Estimates from a network trained on simulations for possibly hypothetical materials (not simulated directly):

Q: What does ML-r2SCAN+U give for Ca6Co3AlO12 (space group P-1, #2)?
A: The ρ is 4.22 g/cm^3.

Q: What does ML-r2SCAN+U give for Cs4NaPu3O12 (space group I4/m, #87)?
A: The ρ is 6.94 g/cm^3.

Q: What does ML-r2SCAN give for MgCo2Rh4Ag (space group R3, #146)?
A: The ρ is 9.8 g/cm^3.

Q: What does ML-r2SCAN give for La9Sc6Ge10Pd45 (space group P-3m1, #164)?
A: The ρ is 9.4 g/cm^3.

Task: estimate the ML-r2SCAN+U+rVV10 result for Cs2RbVBr6 (space group Fm-3m).
Answer: ρ 3.96 g/cm^3

Q: What does ML-r2SCAN give for MnZn3 (space group Pm-3m, #221)?
A: The ρ is 7.60 g/cm^3.

Task: estimate the ML-r2SCAN result for Y2Ir3CuP4 (space group P-4m2).
Answer: ρ 9.8 g/cm^3

Q: What does ML-r2SCAN give for SmAl2C2 (space group P4/mbm, #127)?
A: The ρ is 5.68 g/cm^3.